# Values estimated by a neural network for possibly hypothetical materials

We ran ML-hybrid DFT (HSE06) on Ca8In16O31S (R3m) and found that its optical permittivity ε_opt is 3.59.